Compound & Symmetry & System & Theory & Average LTC at 300 K excluding isotope scattering, from r2SCAN Boltzmann transport calculations [W m⁻¹ K⁻¹] \\
\hline
Ca4FeBiTa2O12 & Cc & temperature: 300 & ML-r²SCAN & 1.9 \\
LaBiS3 (lanthanum bismuth sulfide) & R3c & - & ML-r²SCAN & 1.4 \\